Ba5CuIr2O11 (Pnma) was studied in ML-DFT-r2SCAN, where its hydrostatic pressure coefficient of the energy gap equals -2 meV/GPa.
Within ML-r²SCAN+U, ZrSr2TeO6 (P21, no. 4) is found to have a predicted dE_g/d ln V of 1.96 eV.
Within ML-r²SCAN + spin-orbit coupling, tricesium hexafluoroaluminate (Fm-3m, no. 225) is found to have a conduction-band spin splitting Δ_c of 0.0 meV.
Within ML-r²SCAN+U and HSE06, PbBa2TeO6 (Fm-3m, no. 225) is found to have a highest polar longitudinal optical phonon frequency of 694 cm⁻¹.